Surrogate-model predictions

{"formula": "monoclinic HfO2", "case": "nearest-neighbour pair of an extra Mn atom between lattice sites and an extra O atom between lattice sites", "xc": "estimated HSE06", "pair binding energy (Mn_i(+2) + O_i(0) → Mn_i–O_i(+2)) [eV]": 1.34}
{"formula": "bixbyite In2O3", "case": "complex of Ga replacing an In atom and interstitial K", "xc": "estimated HSE06", "binding energy of the pair in charge state +1 [eV]": 0.26}
{"formula": "zinc-blende SiGe", "sg": "F-43m", "case": "Sc on Si's site next to vanadium (V, which isn't a vacancy) on Ge's site, an ordered alloy", "xc": "ML-predicted HSE06", "binding energy (positive if they attract) (between neutral defects) [eV]": 1.76}
{"formula": "diamond-cubic germanium", "case": "substitutional vanadium atom next to a germanium self-interstitial", "xc": "surrogate HSE06", "binding energy (positive if they attract) (vanadium_Ge(-1) + Ge_i(0) → vanadium_Ge–Ge_i(-1)) [eV]": 1.5}
{"formula": "wurtzite GaN", "case": "Hf on Ga's site next to Li on Ga's site", "xc": "surrogate HSE06", "energy released by the reaction Hf_Ga(+1) + Li_Ga(0) → Hf_Ga–Li_Ga(+1) [eV]": 0.29}
{"formula": "zinc-blende GaP", "sg": "F-43m", "case": "B_Ga-Ga_P pair", "xc": "estimated HSE06", "charge-conserving binding energy for B_Ga(0) + Ga_P(-1) → B_Ga–Ga_P(-1) [eV]": 0.64}
{"formula": "wurtzite ZnO", "sg": "P63mc", "case": "single Ba atom replacing Zn next to one As atom in place of a host Zn atom", "xc": "surrogate HSE06", "equilibrium binding energy at the conduction band's bottom [eV]": 0.31}
{"formula": "α-Al2O3", "case": "interstitial Cr next to interstitial Fe", "xc": "ML-HSE06", "complex binding energy, Cr_i(-1) + Fe_i(0) + e⁻ → Cr_i–Fe_i(-2) [eV]": 0.94}
{"formula": "zinc-blende CdTe", "case": "Mg on Cd's site next to N on Te's site", "xc": "ML-HSE06", "binding energy for E_F pinned at the conduction band's bottom [eV]": 0.32}
{"formula": "monoclinic ZrO2", "sg": "P21/c", "case": "As on Zr's site next to Cl on O's site", "xc": "ML-predicted HSE06", "energy released by the reaction As_Zr(-3) + Cl_O(-1) → As_Zr–Cl_O(-4) [eV]": 1.33}
{"formula": "diamond cubic Si", "sg": "Fd-3m", "case": "nearest-neighbour pair of the C-on-Si substitution and P at a site normally held by Si", "xc": "ML-HSE06", "binding energy of the complex formed via C_Si(0) + P_Si(+1) → C_Si–P_Si(+1) [eV]": -0.57}
{"formula": "β-Ga2O3", "case": "W substituting for Ga next to an interstitial Fe atom", "xc": "ML-HSE06", "binding energy (positive if they attract) (W_Ga(+2) + Fe_i(+2) → W_Ga–Fe_i(+4)) [eV]": -1.34}
{"formula": "alpha-CaF2", "case": "complex of Si substituting for Ca and a Te atom occupying a F site", "xc": "ML-estimated HSE06", "binding energy evaluated at the conduction band's bottom [eV]": 1.02}
{"formula": "wurtzite AlN", "sg": "P63mc", "case": "substitutional Mn on the Al site immediately neighbouring the Re-on-Al substitution", "xc": "surrogate HSE06", "binding energy (positive if they attract) (Mn_Al(-1) + Re_Al(0) → Mn_Al–Re_Al(-1)) [eV]": 0.46}
{"formula": "Si2N2O", "sg": "Cmc21", "case": "O in place of one N atom beside Nb at a Si site", "xc": "surrogate HSE06", "binding energy at E_F = mid-gap [eV]": 1.19}
{"formula": "diamond", "case": "Cl on the C site paired with substitutional La on the C sublattice", "xc": "ML-estimated HSE06", "binding energy (positive if they attract) (Cl_C(+1) + La_C(-1) → Cl_C–La_C(0)) [eV]": 3.59}
{"formula": "cubic ZnSe", "case": "Cu_i-Na_i complex", "xc": "ML-HSE06", "energy lowering upon pairing, Cu_i(-1) + Na_i(+1) → Cu_i–Na_i(0) [eV]": 0.69}
{"formula": "4H-SiC", "case": "single Si atom replacing C and interstitial Ni on neighbouring sites", "xc": "ML-HSE06", "Fermi-level-dependent binding energy at the valence band's top [eV]": 0.93}
{"formula": "crystalline InGaZnO4, with Ga and Zn ordered in rows", "case": "substitutional Hf on the In sublattice paired with a Nb_Ga substitution", "xc": "estimated HSE06", "pair binding energy (Hf_In(+1) + Nb_Ga(+2) → Hf_In–Nb_Ga(+3)) [eV]": -0.32}
{"formula": "tetragonal rutile SnO2", "case": "first-neighbour pair formed by the Nb_Sn substitutional defect and an interstitial Ni atom", "xc": "estimated HSE06", "binding energy for E_F pinned at the valence band's top [eV]": -0.74}
{"formula": "tetragonal SrTiO3", "sg": "I4/mcm", "case": "Fe_Sr-Ti_i pair", "xc": "surrogate HSE06", "binding energy for E_F pinned at the conduction band's bottom [eV]": 1.36}
{"formula": "β-Si3N4", "case": "first-neighbour pair formed by Nb on the Si sublattice and Si occupying one N site", "xc": "surrogate HSE06", "binding energy, neutral complex from neutral partners [eV]": 2.15}
{"formula": "zinc-blende GaAs", "case": "W_Ga-Y_Ga pair", "xc": "surrogate HSE06", "binding energy (positive if they attract) (Fermi level at the valence band's top) [eV]": 0}
{"formula": "rutile GeO2", "case": "C_Ge substitutional defect directly beside a single C atom replacing O", "xc": "ML-HSE06", "binding energy with the Fermi level at the valence band's top [eV]": 2.62}